Estimates, from a fitted model

# ML-estimated compression modulus [gigapascals]; ML-estimated modulus of elasticity [GPa]; ML-estimated Debye temperature [K]; ML-estimated volume per atom [Å³]
CuGe₀.₉₇Si₀.₀₃O₃ is 44.3 81 360 12.0
Nd0.85Tb0.15Zn is 54 66 220 24
LaCo₅Pt₃ is 158 176 290 15.1
Pr₅NbN₅ is 127 170 350 17.2
GdEuO3 is 142 169 370 14.7
SrSi₂Au₂O₈ is 61 80 310 14.1
CaCu₉Sn₄ is 96 120 300 15.9
Er₂TiO₅ is 145 190 440 13.4
Ni₄B₅ is 243 296 660 8.0
Mg3Nb2O8 is 142 196 570 11.1
Sn₃Sb₂Pd is 68 76 210 25
Bi2P0.7Rh2.8S2 is 119 113 240 18.9
LaSn₂BRu₂ is 127 164 300 18.6
GeS0.7Se0.3 is 38.4 52 250 21
Sr2Y4SiI2O9 is 89 107 350 17.2
Al₄Fe₂O₉ is 206 276 770 9.6
SrGdSi₂Au₂ is 82 106 250 22
Ce2Al8Rh is 89 140 380 19.3
R-3c BaSi₆Pb₈O₂₁ is 50 73 280 15.7
Pt₀.₁₃Nb₀.₈₇ is 211 202 320 17.6
Eu₃GaTe₆ is 36.1 42.3 160 32
SnCl₁.₉₆F₀.₀₄ is 25.4 23.6 170 27
Gd2CoIrO6 is 169 147 350 11.8
Ti₀.₉₂Hf₀.₀₈C₀.₉₈ is 242 448 850 10.8
ScHPt is 141 132 300 12.5
DyFeGe₂S₇ is 46.7 57 270 22
Lu₉Te₂ is 56 81 190 28
Al2.01SiO4.68F1.32H0.43 is 157 252 810 9.4
Tb₂Tc₂O₇ is 185 225 480 12.1
Sc0.5Hf0.79Br3.21 is 21.0 32.6 160 28
Ga6Ni2S2Sr3Te12 is 34.0 45.1 190 28
GdPd₂.₈₅Co₀.₁₅B₀.₃₅ is 146 127 250 16.2